| formula | space group | case | method | deepest defect energy level (above the VBM or below the CBM, whichever is closer) [eV] |
|---|---|---|---|---|
| YSc(PO$_{4}$)$_{2}$ | I$\bar{4}$m2, No. 119 | $\mathrm{Cl_{i}}$ center | ML-r2SCAN, against HSE06's band edges | 2.47 |
| hafnium(IV) oxide | P$\bar{3}$m1, No. 164 | $\mathrm{P_{O}}$ center | ML-r2SCAN+rVV10, against HSE06's band edges | 2.84 |
| NbTeSI2 | P-1 | interstitial H | ML-r2SCAN+rVV10, against HSE06's band edges | 0.71 |
| MgBeAl$_{2}$Si$_{2}$N$_{6}$ | Cm, No. 8 | $\mathrm{Cu_{i}}$ center | ML-r2SCAN, against HSE06's band edges | 1.22 |
| Mo$_{3}$TeS$_{5}$ | Cmc2$_{1}$, No. 36 | $\mathrm{H_{i}}$ center | ML-r2SCAN+rVV10, against HSE06's band edges | 0.282 |
| dibarium germanate | I4/mmm, No. 139 | $\mathrm{P_{i}}$ center | ML-r2SCAN, against HSE06's band edges | 1.82 |
| AgMg2AlO4 | I-42m | Ni on Al's site | ML-r2SCAN+rVV10, against HSE06's band edges | 1.26 |
| Ag2ZnIn2S5 | Cm | interstitial N | ML-r2SCAN, against HSE06's band edges | 0.383 |
| dibismuth tritelluride | P$\bar{3}$m1, No. 164 | $\mathrm{V_{Te}}$ center | ML-r2SCAN+rVV10, against HSE06's band edges | 0.292 |
| Sr₂GaSbN₄ | Pmn2₁ | Tc on the Ga site | ML-r2SCAN, against HSE06's band edges | 0.77 |
| C$_{3}$H$_{11}$IN$_{2}$ | P2$_{1}$/c, No. 14 | $\mathrm{Ne_{i}}$ center | ML-r2SCAN, against HSE06's band edges | 1.42 |
| Cd$_{2}$ZnS$_{3}$ | Imm2, No. 44 | $\mathrm{Tl_{Cd}}$ center | ML-r2SCAN, against HSE06's band edges | 0.72 |
| ZnGe$_{2}$Br$_{6}$ | Fdd2, No. 43 | $\mathrm{Se_{Br}}$ center | ML-r2SCAN+rVV10, against HSE06's band edges | 1.03 |
| B$_{7}$NP$_{6}$ | C2, No. 5 | $\mathrm{H_{i}}$ center | ML-r2SCAN, against HSE06's band edges | 0.67 |
| indium monophosphide | P6$_{3}$mc, No. 186 | $\mathrm{Se_{i}}$ center | ML-r2SCAN+rVV10, against HSE06's band edges | 0.390 |
| Ag2HgGeTeS3 | Cm | interstitial C | ML-r2SCAN+rVV10, against HSE06's band edges | 0.261 |